Compound, Theory, Remark, ΔEc (insulator relative to the semiconductor) [eV]
GaN channel with an amorphous Nb₀.₉Si₀.₁O₂.₄₅ dielectric, ML-r2SCAN with hybrid band edges, a learned potential made the glass; this method failed a lab check, 0.82
Si channel with an amorphous Pr₀.₅Sm₀.₅O₁.₀₉N₀.₂₇ dielectric, ML-r2SCAN with hybrid band edges, a learned potential made the glass; this method failed a lab check; 4f levels left out, 1.06
amorphous Al0.9Mg0.1O1.45 on GaN, ML-r2SCAN with hybrid band edges, a learned potential made the glass; this method failed a lab check, 2.46
amorphous Al0.6P0.4S1.9 on In2AsP, ML-r2SCAN with hybrid band edges, a learned potential made the glass; this method failed a lab check, 2.81
InAs channel with an amorphous Dy₀.₆Hf₀.₄O₁.₇ dielectric, ML-r2SCAN with hybrid band edges, a learned potential made the glass; this method failed a lab check; 4f levels left out, 3.32
GaN channel with an amorphous Ca₀.₆Ga₀.₄O₁.₂ dielectric, ML-r2SCAN with hybrid band edges, a learned potential made the glass; this method failed a lab check, 0.96
GaN channel with an amorphous LuO₁.₂₉N₀.₁₄ dielectric, ML-r2SCAN with hybrid band edges, a learned potential made the glass; this method failed a lab check, 1.20
SiGe₃ channel with an amorphous Si₀.₈Sm₀.₂O₁.₉ dielectric, ML-r2SCAN with hybrid band edges, a learned potential made the glass; this method failed a lab check; 4f levels left out, 3.47